Formula; Symmetry; System; Functional; Remark; Result
Fe₈₈Bi₁₂ metallic glass (at.%); -; -; ML-r2SCAN; "a learned potential made the glass; the modulus is about 15% above a fully relaxed glass's"; elastic modulus (E) 104 GPa
bcc Mo; -; dilute Hf solute; ML-r2SCAN; -; heat of solution ΔH_sol from the pure element -0.5 eV
chalcopyrite BeGeAs₂; -; -; ML-r2SCAN; -; optical permittivity ε_opt 11
rhombohedral LaAlO₃(112̄0) covered by tetragonal InGaAs₂(100) [zincblende (110)]; -; -; ML-r2SCAN+rVV10; this method failed a lab check; W_sep 1.0 J m⁻²
(111) K₂S₂O₈ surface; P1̄; from the bulk band edges; ML-HSE06; -; ionisation energy 8.1 eV
Bi2SrSnO6; R3; -; ML-r2SCAN; without LO-TO splitting; highest Γ-point phonon frequency 614 cm-1
a-(Al₂O₃)₀.₄₈(Y₂O₃)₀.₃₉(Nb₂O₅)₀.₁₃; -; -; ML-r2SCAN+rVV10; a learned potential made the glass; energy of formation from the elements -3.4 eV per atom
(110) Pb₂Ge₃O₈ surface; Cmce; -; ML-r2SCAN; -; surface formation energy 0.6 J m⁻²
a-(Ta₂O₅)₀.₆₃(La₂O₃)₀.₁₉(Al₂O₃)₀.₁₈; -; -; ML-r2SCAN; a learned potential made the glass; static relative permittivity εr 18
a-Sn₁₅Ge₁₄Si₁₂Te₅₉ (at.%); -; -; ML-r2SCAN+rVV10; a learned potential made the glass; elastic modulus (E) 22 GPa
MgTiO₃; C2/c; Co_Ti center; ML-DD-RSH-CAM; further charges may be stable; (0/+) thermodynamic transition level above the valence band edge 1.3 eV
K₂Cd₂Te₃; P4₁2₁2; -; ML-r2SCAN+rVV10; -; E_f -0.9 eV per atom
Sc₅Si₃–Si(111) interface, with interfacial Ir; -; -; ML-r2SCAN with HSE06 band edges; this method failed a lab check; electron barrier height 0.2 eV
Ta₂Se contact to MoSe₂ monolayer; -; -; ML-r2SCAN+rVV10 with HSE06 band edges; this method failed a lab check; electron barrier height 0.3 eV
K₂Zr(AlO₃)₂; R3̄m; -; ML-r2SCAN; -; electron band mass 0.8 m₀
MnCoIr₂O₆; I4mm; -; ML-r2SCAN+U; -; plasma frequency ωp 1.8 eV
AlP/GaAs₀.₁₂₅P₀.₈₇₅, pseudomorphic on In₀.₁₈₇₅Ga₀.₈₁₂₅P(001); -; -; ML-HSE06+SOC; this method failed a lab check; valence band offset ΔEv (positive if lower in GaAs₀.₁₂₅P₀.₈₇₅) -0.7 eV
Co(0001) contact to antimonene monolayer; -; -; ML-r2SCAN+rVV10; -; unrelaxed work of adhesion 1.5 J m⁻²
BL Pb₅Se₂I₆; -; -; ML-r2SCAN+rVV10; this method failed a lab check; work of separation W_sep 0.22 J m⁻²
(101̄0) Ba₃Nb₆Si₄O₂₆ surface; P6̄2m; from the bulk band edges; ML-HSE06; -; ionisation energy 8.6 eV
K8BeSe2Cl6; I41/amd; -; ML-r2SCAN+rVV10; -; E_f -1.9 eV per atom
PtZn–GaP(001) interface; -; -; ML-r2SCAN; -; specific interface energy γi 0.9 J m⁻²
Co4Si7; R-3m; (11-20) surface; ML-r2SCAN; -; work function 5.0 eV
Nb₂Pd₃Se₈; Pbam; N_Se center, under the most favorable growth conditions for the defect; ML-r2SCAN with HSE06 band edges; further charges may be stable; midgap formation energy 2.7 eV